# Properties predicted by machine learning (not simulated directly)

C4H14N2O16Se6Be2 (space group P-1) by ML-r²SCAN => r2SCAN gap without SOC 4.41 eV
Li4Mg3Ge2N6 (space group Fdd2) by ML-r²SCAN => r2SCAN gap without SOC 2.95 eV
Tl2MgH8 (space group C2/m) by ML-r²SCAN => r2SCAN gap without SOC 2.32 eV
HgBa2I6 (space group P2_1/c) by ML-r²SCAN => r2SCAN gap without SOC 2.11 eV
C8H8Na2N6O11Cd (space group P-1) by ML-r²SCAN => r2SCAN gap without SOC 3.33 eV
F2TeS2 (space group R3m) by ML-r²SCAN => r2SCAN gap without SOC 1.71 eV
Sn2PbBa3O9 (space group P-3m1) by ML-r²SCAN => r2SCAN gap without SOC 0.55 eV
Ba3H12PbC23O13 (space group P1) by ML-r²SCAN => r2SCAN gap without SOC 3.21 eV
C9H6AuFeN3PS3 (space group P-1) by ML-r²SCAN => r2SCAN gap without SOC 1.41 eV
RbAgHg2Cl6 (space group R-3) by ML-r²SCAN => r2SCAN gap without SOC 1.92 eV
Ba3Gd2O6 (space group I4/mmm) by ML-r²SCAN => r2SCAN gap without SOC 2.77 eV
C21H15BO8 (space group P1) by ML-r²SCAN => r2SCAN gap without SOC 2.96 eV
Ca3GeTe4 (space group P4/mmm) by ML-r²SCAN => r2SCAN gap without SOC 1.21 eV
Ca2Ti4O9F2 (space group C2/m) by ML-r²SCAN => r2SCAN gap without SOC 3.41 eV
B12H18O2 (space group P-1) by ML-r²SCAN => r2SCAN gap without SOC 4.84 eV
Au2BaSiSeS3 (space group P1) by ML-r²SCAN => r2SCAN gap without SOC 1.21 eV
C5H4ClNO3S (space group P21/c) by ML-r²SCAN => r2SCAN gap without SOC 3.46 eV
SbBrH6 (space group P-1) by ML-r²SCAN => r2SCAN gap without SOC 3.90 eV
Al2NbTaSr4O12 (space group Pnma) by ML-r²SCAN => r2SCAN gap without SOC 3.27 eV
Be15CrS16 (space group R3m) by ML-r²SCAN => r2SCAN gap without SOC 0.81 eV
Hg3Te2Br2 (space group I2_13) by ML-r²SCAN => r2SCAN gap without SOC 2.14 eV
HfO5C2 (space group Pnma) by ML-r²SCAN => r2SCAN gap without SOC 3.57 eV
C26H10F2Sb4S2 (space group P-1) by ML-r²SCAN => r2SCAN gap without SOC 1.13 eV
Zn3O9Se2 (space group P2_1/m) by ML-r²SCAN => r2SCAN gap without SOC 3.05 eV
H16C14S2N2O3 (space group P-1) by ML-r²SCAN => r2SCAN gap without SOC 2.64 eV
Cu2Ca3Cl8 (space group C2/m) by ML-r²SCAN => r2SCAN gap without SOC 3.20 eV
Li2CdGeS4 (space group I-42m) by ML-r²SCAN => r2SCAN gap without SOC 2.82 eV
TiMn2PbO6 (space group R3) by ML-r²SCAN => r2SCAN gap without SOC 1.08 eV
RhTc2Zr3Pr3Cl23 (space group Cc) by ML-r²SCAN (remark: 4f levels left out) => r2SCAN gap without SOC 0.79 eV
CdNaRbCl4 (space group P2_1/m) by ML-r²SCAN => r2SCAN gap without SOC 4.35 eV
ZrLa3Cs3S8 (space group R-3m) by ML-r²SCAN => r2SCAN gap without SOC 2.39 eV
VOF3 (space group P212121) by ML-r²SCAN => r2SCAN gap without SOC 3.45 eV